ML-r²SCAN+rVV10 gives Al2GeTe4 (space group P-1) a ΔE_f of -0.34 eV per atom.

ML-DFT-HSE06 gives MnTcO₄ (space group C2/m) an estimated bandgap energy of 1.14 eV.

ML-RPBE predicts that ZrPd₉Te₂(001) (space group P4/mmm) has a DFT (RPBE) adsorption energy for C* of 2.97 eV.

ML-DFT-HSE06 predicts that H vacancy in CsFeAlH6 (space group Cmcm) (remark: further charges may be stable) has an E(0/-) - E_VBM of 2.68 eV.

ML-DFT-HSE06 gives K₆Pb₃SnTe (space group P6₃mc) an estimated bandgap energy of 0.65 eV.

ML-DFT-r2SCAN predicts that Ti₄N₅(510) (space group C2/m) has a r²SCAN adsorption energy of O of 0.23 eV.

ML-r²SCAN+rVV10 gives amorphous Zr48W35Sc17 oxide (remark: a learned potential made the glass) a mass per unit volume of 5.62 g/cm^3.

ML-DFT-HSE06 gives Cs₂CaH₄ (space group I4/mmm) an estimated bandgap energy of 4.14 eV.

ML-r²SCAN+rVV10 predicts that single-layer HfSe₂ contacted by Ni(111) has a W_ad (unrelaxed) of 1.13 J/m2.

ML-DFT-r2SCAN predicts that amorphous SiO₂/HfO₂ with a mixed-oxide dipole layer (50% Be, 50% Mg, 10.9×10¹⁴ cations/cm²) (remark: a learned potential made the glass; this method failed a lab check; the HfO2 is largely crystalline) has a change in threshold voltage of -0.148 V.

ML-HSE06 + spin-orbit coupling gives the interface of In₀.₁₂₅Ga₀.₈₇₅As with In₀.₃₇₅Al₀.₆₂₅As₀.₁₈₇₅P₀.₈₁₂₅ grown on GaAs(001) (remark: this method failed a lab check) a barrier height for holes going from In₀.₁₂₅Ga₀.₈₇₅As to In₀.₃₇₅Al₀.₆₂₅As₀.₁₈₇₅P₀.₈₁₂₅ of 0.75 eV.

ML-r²SCAN+rVV10 gives Sr₂PdH₄(210) (space group Pnma) (from the bulk band edges) an ionization potential of 3.83 eV.

ML-DFT-r2SCAN predicts that lithium zinc orthogermanate (Li₂ZnGeO₄) (space group Pmn2₁) has a modulus of rigidity of 46.6 GPa.

ML-r²SCAN+rVV10 gives NbSe₃(001)/TeO₂(100) (remark: this method failed a lab check) an ideal work of separation of 0.26 J/m2.

ML-DFT-r2SCAN predicts that a V(Bi)× center in Bi₂Ru₅B₄ (space group Pbam) (Bi-rich) has an E_form of 1.17 eV.

ML-HSE06 + spin-orbit coupling predicts that the interface of In₀.₀₆₂₅Ga₀.₉₃₇₅P with ZnS₀.₉₃₇₅Se₀.₀₆₂₅ grown on AlAs₀.₃₇₅Sb₀.₆₂₅(001) (remark: this method failed a lab check) has a barrier height for electrons going from In₀.₀₆₂₅Ga₀.₉₃₇₅P to ZnS₀.₉₃₇₅Se₀.₀₆₂₅ of 0.20 eV.

ML-r²SCAN+U+rVV10 gives Fr₃LiCo₂Br₈ (space group P3̄m1) an electron band mass of 22.9 m0.

ML-DFT-r2SCAN predicts that LuAuOTe (space group Cmme) has a valence-band hole effective mass of 0.314 m0.

ML-DFT-r2SCAN gives NaLi2AcN2 (space group P-3m1) an electron band mass of 0.47 m0.

ML-DFT-r2SCAN predicts that YGaAlN₃ (space group Cc) has a total (electronic + ionic) dielectric constant of 12.5.

an ML model of a learned potential gives glassy Se-Ge-Te-Al (25 at.% Ge, 18 at.% Te and 6 at.% Al, balance Se) a density (d) of 4.35 g/cm^3.

ML-DFT-r2SCAN gives InGa₂₀Ir₄Ru₃ (space group Pma2) a modulus of rigidity of 63 GPa.

ML-DFT-r2SCAN gives amorphous Ge39Te29Se32 (remark: a learned potential made the glass) a static relative permittivity of 17.8.

ML-r²SCAN+U gives KFeO(CO₃) (space group Pnma) (remark: without LO-TO splitting) an ω_max(Γ) of 1551 1/cm.